Predictions of a model fitted to DFT for real and hypothetical materials (not first-principles results).

Ba<sub>2</sub>ZnHfS<sub>5</sub> (space group Cmc2<sub>1</sub>) / ML-r²SCAN / r2SCAN band gap without spin-orbit coupling 1.31 eV
AcMoN3 (space group P21/m) / ML-r²SCAN / r2SCAN band gap without spin-orbit coupling 1.56 eV